Properties predicted by machine learning for materials that may not exist:

ML-r²SCAN+U gives Fe2CrZnO6 (R3, rhombohedral) a magnetization of 0.500 T.

ML-r²SCAN+rVV10 gives Au2GeTe2Se (Imm2) an imaginary part of the interband dielectric function at 1 eV of 15.6.

ML-r2SCAN predicts that Sr11Mn10O33 (P-1, triclinic) has a Poisson ratio of 0.260.

ML-HSE06 predicts that Rb2CoCrS4 (Fddd, orthorhombic) has a predicted smallest valence-to-conduction band separation at the same k-point of 1.28 eV.

ML-r2SCAN gives Fe3Mg (P2/m, monoclinic) a color coordinate L* of 79.0.

ML-r2SCAN gives Ba2Pd6AlPt (R-3m, rhombohedral) a K of 96 GPa.

ML-r2SCAN gives Zr2Pd2InSb (I-42d, tetragonal) a maximum longitudinal piezoelectric strain coefficient of 0.9 pC/N.

ML-r2SCAN predicts that the (1 1 0) surface plane of GdTmO3 (Pnma, orthorhombic) has a mean of the two principal surface stresses (tension positive) of -0.03 N/m.

ML-r²SCAN shifted to the HSE06 gap predicts that CuAl2O3(OH) (Cm, monoclinic) has a birefringence Δn at long wavelengths of 0.081.

ML-r2SCAN gives LaTaAl2 (Cmcm) a minimum unscreened plasma energy over polarizations of 2.32 eV.

ML-r2SCAN gives Mn2Ir (P-62m, hexagonal) a mean interband ε″ (800–2500 nm) of 36.3.

ML-r²SCAN+U gives spinel MgCo2O4 a vibrational Helmholtz energy A_vib at 600 K of 10 meV/atom.

ML-r²SCAN+rVV10 predicts that MgLaY2N4 (P2/m, monoclinic) has an imaginary part of the interband dielectric function at 1.25 eV of 4.04.

ML-r2SCAN predicts that Ba6Pt2Sn7 (C2/m, monoclinic) has a width of the energy range where the principal components of Re ε differ in sign of 0.003 eV.

ML-r²SCAN with HSE06 band edges predicts that vanadium incorporated on the Si sublattice in TaNbSi2N6 (P21/c, monoclinic) (remark: further charges may be stable) has a donor level (+/0) below E_c of 1.01 eV.

ML-r2SCAN predicts that Si10Ge15Pt9Rh6 (P-4) has a reflectivity (633 nm) of 49.6 %.

ML-r²SCAN+rVV10 predicts that YNi2(110)/ferroelectric orthorhombic ZrO2(110) has an interfacial dipole shift of 0.91 eV.

ML-r²SCAN with spin–orbit coupling gives AgTiO2F (Ima2) a spin-splitting parameter α of the conduction band of 0.0796 eV Å.

ML-r2SCAN gives Zr3Cu2Hf7 (R-3m, rhombohedral) a Young modulus of 140 GPa.

ML-r2SCAN gives TiW8 (I4/mmm) a ρλ figure of merit along the worst transport axis of 12.3 ×10⁻¹⁶ Ω m².

ML-r2SCAN predicts that BaAg2Al (Fm-3m, cubic) has an imaginary dielectric function ε_2(633 nm) of 10.9.

ML-r2SCAN predicts that Ti2Zn5Si (Pbam) has an imaginary part of the interband dielectric function at 1.5 eV of 19.5.

ML-r²SCAN+rVV10 shifted to the HSE06 gap gives C2H3Cr3OS (P-1) a threshold energy for direct absorption of 1 per micrometer of 1.98 eV.

ML-r²SCAN+U predicts that AgMn(SeO3)2 (P-1) has a net magnetization of 0.001 Bohr magnetons per atom.